Calculated results with some random noise added

With approximate HSE06, we obtain for Al on Si's site next to C on Si's site in 3C-SiC (F-43m) an E_bind (energy released on pairing) for Al_Si (q = -1) + C_Si (q = 0) -> (Al_Si-C_Si) (q = -1) of 0.41 eV.